Estimates, from a fitted model

# ML-estimated bulk modulus [GPa]; ML-estimated melting point T_m [K]; ML-estimated energy of formation [eV/atom]; ML-estimated highest zone-center phonon frequency [cm⁻¹]
LaRu<sub>4</sub>Ge<sub>12</sub> = 131 1452 -0.35 300
Gd3Ti = 42.3 1394 -0.07 150
In<sub>0.02</sub>Ga<sub>0.98</sub>N = 197 2232 -0.71 700
BaLiBi2Nb3S12 = 41.8 1228 -1.0 470
LaBi2Ru2 = 87 1476 -0.34 220
CeCdSn = 59 1379 -0.61 170
Re6.44Mo0.56Zr3 = 262 2839 -0.30 290
ErAlAu2 = 117 1588 -0.8 220